A fitted model's guesses (not first-principles results):

formula & space group & theory & vibrational free energy F$_{vib}$ at T = 298 K [meV atom⁻¹] \\
\hline
TiPbRb$_{4}$O$_{6}$ & C2/m & ML-r2SCAN+U & -4 \\
cubic ScB$_{12}$ & - & ML-DFT (r2SCAN) & 110 \\
Pd$_{2}$Ba$_{2}$SeS & P6$_{3}$/mmc & ML-DFT (r2SCAN) & -53 \\
CrSbS$_{4}$ & P$\bar{6}$m2 & ML-r2SCAN+rVV10 & 7 \\
BiGaLa$_{9}$CaO$_{22}$ & Pnma & ML-DFT (r2SCAN) & 17 \\
ZrCoO$_{4}$ & Cmcm & ML-r2SCAN+U & 49 \\
BSiS & R$\bar{3}$m & ML-r2SCAN+rVV10 & 62 \\
AgYCaO$_{3}$ & P2$_{1}$/m & ML-DFT (r2SCAN) & 14 \\
Li2Lu3AgBr12 & P-4m2 & ML-DFT (r2SCAN) & -59 \\
Cs3NiIr2O9 & I-4 & ML-r2SCAN+U & 9 \\
RbNaAgCl3 & P21/m & ML-r2SCAN+rVV10 & -52 \\
Cu3Ga5P2Se6 & I-43m & ML-r2SCAN+rVV10 & -19 \\
PdGa$_{3}$ZnSr$_{3}$Ba & I4mm & ML-DFT (r2SCAN) & -62 \\
ordered CdTe$_{0.2}$Se$_{0.8}$ & Imm2 & ML-r2SCAN+rVV10 & -57 \\
Ga$_{3}$CuLa & Cmcm & ML-DFT (r2SCAN) & -35 \\
FeAg$_{3}$Na$_{2}$O$_{4}$ & Pnnm & ML-r2SCAN+U & 1 \\